S₇₇Si₁₇Sb₆ glass; ML-HSE06 (remark: a learned potential made the glass); estimated electronic gap not counting tail states: 3.0 eV
GaSb metallic glass (atomic ratio Ga:Sb = 69:31); ML-HSE06 (remark: a learned potential made the glass); estimated electronic gap not counting tail states: 1.6 eV
a-Al17.6Mg11.4Ta5.5Si4.7O60.9; ML-HSE06 (remark: a learned potential made the glass); estimated band gap including tail states: 5.2 eV
a-Si–Al–O–N (24 at.% Si, 16 at.% Al, 36 at.% O and 24 at.% N); ML-r²SCAN (remark: a learned potential made the glass); estimated band gap including tail states: 3.5 eV
a-GeSbSe (atomic ratio Ge:Sb:Se = 12:14:74); ML-HSE06 (remark: a learned potential made the glass); estimated electronic gap not counting tail states: 2.0 eV
a-Al–Si–O–N (23.5 at.% Al, 17.7 at.% Si, 35.3 at.% O and 23.5 at.% N); ML-r²SCAN (remark: a learned potential made the glass); estimated band gap including tail states: 3.3 eV
a-Ge–O–N (36.7 at.% Ge, 43 at.% O and 20.3 at.% N); ML-r²SCAN (remark: a learned potential made the glass); estimated band gap including tail states: 2.5 eV
a-Si–Y–O–N (33.2 at.% Si, 1.7 at.% Y, 57.3 at.% O and 7.8 at.% N); ML-HSE06 (remark: a learned potential made the glass); estimated band gap including tail states: 5.0 eV